Crystal & Symmetry & Method & Drude plasma frequency [eV] \\
\hline
Pd5RuSi6 & Cmmm & ML-r²SCAN & 4.9 \\